# Machine-learning estimates for real and hypothetical materials (not first-principles results)

At the ML-r²SCAN level, Al8SiSe6 (space group Pa-3) shows an effective mass of holes of 1.52 m_0.
At the ML-r²SCAN level, Ta2RhCoGe2 (space group Pm) shows an effective mass of holes of 1.20 m_0.
At the ML-r2SCAN+U+rVV10 level, Mn3Tl5I2F9 (space group P-1) shows an effective mass of holes of 3.16 m_0.
At the ML-r2SCAN+rVV10 level, K6Bi4H4S2O13 (space group P-1) shows an effective mass of holes of 4.9 m_0.
At the ML-HSE06 with spin-orbit coupling where it matters, averaged at 300 K, over all directions level, MgHfN2 (space group I-42d) shows an average hole effective mass (HSE06) of 1.44 m_0.
At the ML-r²SCAN level, Sc(O2)(MnO4) (space group P21/c) shows an effective mass of holes of 7.0 m_0.
According to ML-r2SCAN+rVV10, RaSrBr4 (space group R-3m) has an effective mass of holes of 1.70 m_0.
At the ML-r2SCAN+U level, Cu2MgMn4(PO4)6 (space group C2) shows an effective mass of holes of 5.8 m_0.
According to ML-r2SCAN+U, NaGdZnWO6 (space group P21) has an effective mass of holes of 4.0 m_0.
According to ML-r²SCAN, CdMnHf2O7 (space group Cmcm) has an effective mass of holes of 2.21 m_0.
At the ML-r²SCAN level, IrPTe (space group P21/c) shows an effective mass of holes of 0.34 m_0.
According to ML-r²SCAN, Sr2Ca4Ge3 (space group P-4m2) has an effective mass of holes of 1.01 m_0.
At the ML-r²SCAN level, PdO2 (palladium dioxide) (space group I41/a) shows an effective mass of holes of 4.3 m_0.
According to ML-r²SCAN, Na3Ge2Nb3O13 (space group P-62m) has an effective mass of holes of 5.0 m_0.
According to ML-r2SCAN+rVV10, InGaAsP (space group Pmm2) has an effective mass of holes of 0.317 m_0.
At the ML-r²SCAN level, Sr(SH)Cl (space group Pmn21) shows an effective mass of holes of 2.25 m_0.
According to ML-r2SCAN+rVV10, NpOCl4 (space group P3) has an effective mass of holes of 11.6 m_0.
At the ML-r2SCAN+rVV10 level, Ba3SnH2 (space group Cmcm) shows an effective mass of holes of 0.61 m_0.
According to ML-r²SCAN, Bi6WO12 (space group R-3) has an effective mass of holes of 1.40 m_0.
According to ML-r2SCAN, without spin-orbit coupling, averaged at 300 K, over all directions, C8H10KNO6S (space group P-1) has a direction-averaged hole mass of 13.4 m_0.
At the ML-r²SCAN level, Li2TaNbN4 (space group C2) shows an effective mass of holes of 0.71 m_0.
At the ML-r²SCAN level, K3Na2Li4As3O12 (space group I-42m) shows an effective mass of holes of 9.4 m_0.
At the ML-HSE06 with spin-orbit coupling where it matters, averaged at 300 K, over all directions level, Cu2HgTiS4 (space group P-42m) (carriers: holes) shows an average hole effective mass (HSE06) of 1.00 m_0.
According to ML-r2SCAN+U, BaLa2CoO5 (space group Immm) has an effective mass of holes of 5.4 m_0.